A (100) slab of Sc3Zr4Al intermetallic (No. 71) was studied in ML-r²SCAN, where its surface energy per unit area equals 1.5 J m⁻². Within ML-HSE06, a (114) slab of thallium aluminum phosphide TlAlP2 (No. 122) (from the bulk band edges) is found to have a VBM depth below vacuum of 5.7 eV. the interface of InAlN (In content 25%) with Mg0.25Cd0.0625Zn0.6875O, coherently strained to (10−10)-oriented AlN was studied in ML-HSE06 + spin-orbit coupling (remark: this method failed a lab check), where its valence band offset of In0.25Al0.75N with respect to Mg0.25Cd0.0625Zn0.6875O equals -0.1 eV. amorphous SiO2/HfO2 with an oxide layer of 50% Ag and 50% Dy was studied in ML-r²SCAN (remark: a learned potential made the glass; this method failed a lab check; the HfO2 is largely crystalline), where its ΔVt equals -0.83 V. A (001) slab of hafnium nitride Hf4N5 (No. 12) was studied in ML-r²SCAN, where its surface energy per unit area equals 1.5 J m⁻². the sodium iron titanium oxide Na3Fe3TiO8 (No. 10) was studied in ML-r2SCAN+U and HSE06, where its optical permittivity ε_opt equals 4.2. SrCaH4Se4 (P-1) was studied in ML-r²SCAN, where its bulk modulus B equals 19 GPa. Within ML-r2SCAN+D3, glassy gallium-antimony-selenium (14 at.% Ga, 17 at.% Sb and 69 at.% Se) (remark: a learned potential made the glass) is found to have an estimated band gap excluding tail states of 1.2 eV.